Properties predicted by machine learning (not simulated directly).

lithium orthotantalate (#15), fluorine-on-oxygen substitution (F_O) by ML-HSE06 (remark: further charges may be stable) => acceptor level (0/1-) above Ev 5.4 eV
Cd₀.₈₁₂₅Mg₀.₁₈₇₅S₀.₈₁₂₅Te₀.₁₈₇₅/In₀.₁₈₇₅Al₀.₂₅Ga₀.₅₆₂₅As₀.₂₅Sb₀.₇₅ heterojunction (substrate: GaSb(001)) by ML-HSE06+SOC (remark: this method failed a lab check) => valence band offset (Cd₀.₈₁₂₅Mg₀.₁₈₇₅S₀.₈₁₂₅Te₀.₁₈₇₅ relative to In₀.₁₈₇₅Al₀.₂₅Ga₀.₅₆₂₅As₀.₂₅Sb₀.₇₅) -1.3 eV
Ru₂IrGa (#225) by ML-DD-RSH-CAM with spin-orbit coupling => estimated E_gap 0.5 eV
HfGa₃O (#221) by ML-PBEsol => estimated E_gap 0.0 eV
Ba₂RuRhSi₂ (#83) by ML-r2SCAN+rVV10 => G 23 GPa
amorphous V43Hf32Ti20In5 oxide by ML-r²SCAN (remark: a learned potential made the glass) => low-frequency dielectric constant 20
lanthanum borate(101̄) (#11) by ML-r2SCAN+rVV10 => ionization energy 6.0 eV
TlNbOBr4 (C2) by ML-r²SCAN => average linear thermal expansion coefficient at room temperature 24 ppm/°C
Zr₉Cu₅Si₃Mo₃(100) (#14) by ML-r²SCAN => work function 4.0 eV
W2MoSe6 (P-6m2), Cl on Se's site by ML-HSE06 (remark: further charges may be stable) => acceptor level (0/1-) above Ev 1.5 eV
P-31m SrSb2O6(11-20) on Cmcm CaSO4(100) by ML-r2SCAN+rVV10 with HSE06 band edges => valence band offset (SrSb₂O₆ relative to CaSO₄) -0.1 eV
Sb(0001)/ZrO2-terminated BaZrO₃(001) by ML-r2SCAN+rVV10 with HSE06 band edges => barrier height ΦBn 2.7 eV